Estimated by a model fitted to DFT

Q: What does surrogate r²SCAN+rVV10 give for Mg2Ge(110) (Fm-3m) grown on CaTiO3(100) (Pnma)?
A: The work of separation W_sep is 1.24 J m-2.

Task: estimate the surrogate r²SCAN+rVV10 result for SrTl(100) (Pm-3m) grown on SiC(110) (F-43m) (remark: this method failed a lab check: work of separation).
Answer: work of separation W_sep 1.85 J m-2

Q: What does surrogate r²SCAN+rVV10 give for MgAg(110) (Pm-3m) grown on MgGeP2(110) (I-42d) (remark: this method failed a lab check: work of separation)?
A: The work of separation W_sep is 1.27 J m-2.

Task: estimate the surrogate r²SCAN+rVV10 result for Ir3Si(110) (I4/mcm) grown on ScGe(001) (Cmcm).
Answer: work of separation W_sep 4.56 J m-2

Task: estimate the surrogate r²SCAN+rVV10 result for I4/mmm TiGa3(001) on I4/mmm CsAuCl3(001) (remark: this method failed a lab check: work of separation).
Answer: work of separation W_sep 0.41 J m-2

Q: What does surrogate r²SCAN+rVV10 give for TiSi2(001) (Fddd) grown on Pb(100) (Fm-3m)?
A: The work of separation W_sep is 1.45 J m-2.

Task: estimate the surrogate r²SCAN+rVV10 result for AlP(110) (F-43m) grown on KMgH3(110) (Pm-3m).
Answer: work of separation W_sep 1.36 J m-2

Q: What does surrogate r²SCAN+rVV10 give for MoO2(001) (P4_2/mnm) grown on SrNiF6(10-10) (R-3m) (remark: this method failed a lab check: work of separation)?
A: The work of separation W_sep is 2.22 J m-2.

Q: What does surrogate r²SCAN+rVV10 give for P63/mmc Ti2GaN(0001) on R-3c Fe2O3(0001) (remark: this method failed a lab check: work of separation)?
A: The work of separation W_sep is 3.91 J m-2.

Q: What does surrogate r²SCAN+rVV10 give for TiSe(10-10) (P6_3/mmc) grown on Co2AlSi2(0001) (P-3m1)?
A: The work of separation W_sep is 1.23 J m-2.

Q: What does surrogate r²SCAN+rVV10 give for Th(100) (Fm-3m) grown on CaSnO3(010) (Pnma) (remark: this method failed a lab check: work of separation)?
A: The work of separation W_sep is 4.66 J m-2.

Task: estimate the surrogate r²SCAN+rVV10 result for I4/mcm Ta2Ni(101) on Pnma Pt3Ge2(001).
Answer: work of separation W_sep 4.53 J m-2

Q: What does surrogate r²SCAN+rVV10 give for Pmmn Ag3Sn(100) on R-3m Ti5Al2C3(0001)?
A: The work of separation W_sep is 3.55 J m-2.

Task: estimate the surrogate r²SCAN+rVV10 result for TiGe2(111) (Fddd) grown on HoS(100) (Fm-3m).
Answer: work of separation W_sep 1.22 J m-2

Task: estimate the surrogate r²SCAN+rVV10 result for the CuAu(101)–ZnO(10−10) interface (remark: this method failed a lab check: a work of adhesion's change between two substrates).
Answer: work of separation W_sep 1.38 J m-2

Task: estimate the surrogate r²SCAN+rVV10 result for F-43m AlAs(100) on Cmcm Sr3Sn2O7(100).
Answer: work of separation W_sep 1.5 J m-2

Q: What does surrogate r²SCAN+rVV10 give for NbC(100) (Fm-3m) grown on CsHgF3(110) (Pm-3m) (remark: this method failed a lab check: work of separation)?
A: The work of separation W_sep is 1.63 J m-2.

Q: What does surrogate r²SCAN+rVV10 give for Na(110) (Im-3m) grown on InSb(110) (F-43m) (remark: this method failed a lab check: work of separation)?
A: The work of separation W_sep is 1.05 J m-2.

Task: estimate the surrogate r²SCAN+rVV10 result for Li3Sb(111) (Fm-3m) grown on InSe(0001) (P6_3/mmc).
Answer: work of separation W_sep 0.43 J m-2

Task: estimate the surrogate r²SCAN+rVV10 result for NiSb2(010) (Pnnm) grown on YScO3(100) (Pnma) (remark: this method failed a lab check: work of separation).
Answer: work of separation W_sep 0.88 J m-2

Q: What does surrogate r²SCAN+rVV10 give for Mo3Si(100) (Pm-3n) grown on LiOH(001) (P4/nmm) (remark: this method failed a lab check: work of separation)?
A: The work of separation W_sep is 0.89 J m-2.

Task: estimate the surrogate r²SCAN+rVV10 result for Fm-3m Cu(111) on Pm-3m Cu3Au(110).
Answer: work of separation W_sep 3.05 J m-2

Q: What does surrogate r²SCAN+rVV10 give for TaRu(101) (P4/mmm) grown on La2GeI2(0001) (R-3m) (remark: this method failed a lab check: work of separation)?
A: The work of separation W_sep is 0.45 J m-2.

Q: What does surrogate r²SCAN+rVV10 give for TiC(100) (Fm-3m) grown on NaI(100) (Fm-3m) (remark: this method failed a lab check: work of separation)?
A: The work of separation W_sep is 0.32 J m-2.